Estimated by a model fitted to DFT

Formula  Symmetry  System  Functional  Remark  Result
zircon, ZrSiO4  -  S_O substitution beside a Mo_Zr substitution  ML-predicted HSE06  shallow levels aren't counted  transition level for 0/-1 relative to the VBM 4.97 eV
HfSiO4  I41/amd  mobile interstitial Sb in the +1 charge state, zircon-type  surrogate r2SCAN  -  activation energy for migration 0.51 eV
4H-SiC  -  Ge at a site normally held by Si directly beside Pd substituting for C  ML-HSE06  -  neutral binding energy 0.12 eV
ZnO  P63mc  migration of interstitial helium, wurtzite, charge +2  ML-HSE06  -  kinetic barrier to long-range diffusion 1.06 eV
zinc-blende GaAs  F-43m  C on As's site next to Ga on As's site  ML-estimated HSE06  shallow levels aren't counted  E(0/-1) − E_VBM 0.44 eV
monoclinic HfO2  P21/c  Cu replacing a Hf atom next to W substituting for Hf  ML-predicted HSE06  shallow levels aren't counted  energy of the -1/-2 transition below the conduction band bottom 2.15 eV
sapphire (Al2O3)  -  Ca on Al's site next to Mo on Al's site  surrogate HSE06  -  stabilization energy of the pair in Ca_Al(-1) + Mo_Al(-1) → Ca_Al–Mo_Al(-2) -0.21 eV
rutile GeO2  -  complex of a Ga_Ge substitution and Nb at a Ge site  estimated HSE06  -  binding energy in the neutral charge state 4.03 eV
2H-WSe<sub>2</sub>  -  complex formed by the H interstitial and the vanadium interstitial  ML-predicted HSE06  shallow levels aren't counted  (+/0) level relative to the valence band maximum 0.92 eV
La2O3  P-3m1  P_La + V_La complex carrying total charge -1, hexagonal  estimated r2SCAN  -  hopping barrier for long-range diffusion 2.45 eV
rhombohedral LaAlO3  -  substitutional Sb on the La sublattice next to Ta at a La site  ML-estimated HSE06  -  binding energy associated with Sb_La(-1) + Ta_La(0) → Sb_La–Ta_La(-1) 0.85 eV
sinoite (Si2N2O)  -  nearest-neighbor pair of a V_Si vacancy and chlorine in place of one nitrogen atom  ML-predicted HSE06  -  binding energy (positive if they attract) (Fermi level at mid-gap) 5.66 eV